Approximate values from a learned model for real and hypothetical materials

Ti4PC2 (Cmcm, No. 63), (041) surface by ML-r2SCAN meta-GGA -> surface energy 2.20 J/m^2